Estimates for ideal, clean interfaces

formula  theory  remark  separation work [J/m²]
monoclinic Y2Si2O7(110) on a cubic C(100) substrate  surrogate r2SCAN+rVV10  -  1.19
Fm-3m Pt(100) on Fm-3m Mg2Si(111)  surrogate r2SCAN+rVV10  this method failed a lab check: work of separation  3.51
Fm-3m Ir(111) on P-3m1 SrZn2P2(0001)  surrogate r2SCAN+rVV10  this method failed a lab check: work of separation  2.47
tetragonal Co2B(211) on a fcc Pt(111) substrate  surrogate r2SCAN+rVV10  -  4.78
tetragonal KGa3(112) on a tetragonal BaZrN2(001) substrate  surrogate r2SCAN+rVV10  -  0.93
orthorhombic Pd7Se4(010) on a monoclinic HfO2(10-1) substrate  surrogate r2SCAN+rVV10  this method failed a lab check: work of separation  1.18
bcc Nb(110) on a cubic CoGa(110) substrate  surrogate r2SCAN+rVV10  -  4.22
orthorhombic AuSn4(010) on a tetragonal BaHfN2(001) substrate  surrogate r2SCAN+rVV10  this method failed a lab check: work of separation  0.9
L12 NbIr3(100) on a cubic C(100) substrate  surrogate r2SCAN+rVV10  this method failed a lab check: work of separation  5.97
hexagonal MgB2(10-10) on a hexagonal Be(10-11) substrate  surrogate r2SCAN+rVV10  -  3.6
antifluorite Ir2P(110) on a rhombohedral KDyS2(10-14) substrate  surrogate r2SCAN+rVV10  this method failed a lab check: work of separation  1.35
P21/m TaS3(10-1) on Pnma Co2Si(100)  surrogate r2SCAN+rVV10  -  2.08